Machine-learning estimates for materials that may not exist (not calculations)

When Fe4RuGe2 in R-3m is calculated with ML-r2SCAN meta-GGA, the interband contribution to ε_2 at 2 eV is 22.0.
When V4GaRe24Si3 in P21/c is calculated with ML-r2SCAN meta-GGA, the interband contribution to ε_2 at 2 eV is 33.7.
We ran ML-r2SCAN meta-GGA on LiSc2Te4 in No. 166 and found that its interband contribution to ε_2 at 2 eV is 3.87.
We ran ML-r2SCAN meta-GGA on TiRu3Al2 in P-3m1 and found that its interband contribution to ε_2 at 2 eV is 15.1.
When Ca2Pd2SiP in No. 187 is calculated with ML-r2SCAN meta-GGA, the interband contribution to ε_2 at 2 eV is 10.5.
When In2Ag5Pd5Pt2 in P-6m2 is calculated with ML-r2SCAN meta-GGA, the interband contribution to ε_2 at 2 eV is 14.9.
When PdHf2 in No. 12 is calculated with ML-r2SCAN meta-GGA, the interband contribution to ε_2 at 2 eV is 22.5.
We ran ML-r2SCAN meta-GGA on Sn3Pd7Nb4 in No. 12 and found that its interband contribution to ε_2 at 2 eV is 23.9.
We ran ML-r2SCAN meta-GGA on ScPtBi2 in No. 164 and found that its interband contribution to ε_2 at 2 eV is 21.1.
We ran ML-r2SCAN meta-GGA on La2In3 in No. 127 and found that its interband contribution to ε_2 at 2 eV is 21.6.
We ran ML-r2SCAN meta-GGA on LaBa2InGa in C2/m and found that its interband contribution to ε_2 at 2 eV is 16.2.
When Sc6Rh5Ni7 in P63/mcm is calculated with ML-r2SCAN meta-GGA, the interband contribution to ε_2 at 2 eV is 25.0.
When Mg5Ga3 in No. 63 is calculated with ML-r2SCAN meta-GGA, the interband contribution to ε_2 at 2 eV is 27.2.
When Sr3Al2 in No. 65 is calculated with ML-r2SCAN meta-GGA, the interband contribution to ε_2 at 2 eV is 9.5.
When Ba2MgPt3Bi4 in No. 115 is calculated with ML-r2SCAN+rVV10, the interband contribution to ε_2 at 2 eV is 11.6.
We ran ML-r2SCAN meta-GGA on Sr3Ca2Ga2 in C2/m and found that its interband contribution to ε_2 at 2 eV is 9.3.
When Mg4Pt2InGe in No. 187 is calculated with ML-r2SCAN meta-GGA, the interband contribution to ε_2 at 2 eV is 19.2.
When Y20Ga25Ag4Pd6 in P2/m is calculated with ML-r2SCAN meta-GGA, the interband contribution to ε_2 at 2 eV is 21.1.
When Bi4Rh2Zn3 in No. 12 is calculated with ML-r2SCAN meta-GGA, the interband contribution to ε_2 at 2 eV is 22.2.
When Eu6Re2OC6 in No. 164 is calculated with ML-r2SCAN meta-GGA, the interband contribution to ε_2 at 2 eV is 5.50.
When Ru4Sn2Pt3 in C2/m is calculated with ML-r2SCAN meta-GGA, the interband contribution to ε_2 at 2 eV is 32.2.
We ran ML-r2SCAN meta-GGA on Mg3Ag4Zn4 in No. 71 and found that its interband contribution to ε_2 at 2 eV is 15.4.
We ran ML-r2SCAN meta-GGA on SrAuGa4 in No. 63 and found that its interband contribution to ε_2 at 2 eV is 24.6.
We ran ML-r2SCAN meta-GGA on Ca10Co9Cu5Rh6 in I212121 and found that its interband contribution to ε_2 at 2 eV is 18.1.